Task: estimate the ML-DFT (r2SCAN) result for MgHf$_5$ in P$\bar{6}$2m.
Answer: permittivity at 633 nm (ε1) 0.5

Q: What does ML-DFT (r2SCAN) give for CaAuGa$_3$ in Cmcm?
A: The permittivity at 633 nm (ε1) is -5.4.

Q: What does ML-r2SCAN+rVV10 give for InSn$_3$Te$_4$Au$_2$ in P4/mmm?
A: The permittivity at 633 nm (ε1) is -8.3.

Task: estimate the ML-DFT (r2SCAN) result for YIrAl11 in C2/m.
Answer: permittivity at 633 nm (ε1) -20.7

Q: What does ML-DFT (r2SCAN) give for Nb$_6$WGa in Pm$\bar{3}$?
A: The permittivity at 633 nm (ε1) is -9.7.

Task: estimate the ML-DFT (r2SCAN) result for Pr$_6$Cr$_5$ in Immm.
Answer: permittivity at 633 nm (ε1) 0.1

Q: What does ML-DFT (r2SCAN) give for Li2La6Al9Ga12Ag9 in I4/mmm?
A: The permittivity at 633 nm (ε1) is -1.5.

Task: estimate the ML-DFT (r2SCAN) result for Ti6TlBi in Pm-3.
Answer: permittivity at 633 nm (ε1) -0.9

Q: What does ML-DFT (r2SCAN) give for WPd$_6$Pt$_5$ in P2$_1$/c?
A: The permittivity at 633 nm (ε1) is -18.7.

Task: estimate the ML-DFT (r2SCAN) result for NdRuIn in P4/nmm.
Answer: permittivity at 633 nm (ε1) 2.7

Task: estimate the ML-DFT (r2SCAN) result for pyrochlore Eu$_2$Ir$_2$O$_7$.
Answer: permittivity at 633 nm (ε1) 3.3

Task: estimate the ML-DFT (r2SCAN) result for Ho6Al7Ga22Co2Ir28 in R-3m.
Answer: permittivity at 633 nm (ε1) 1.0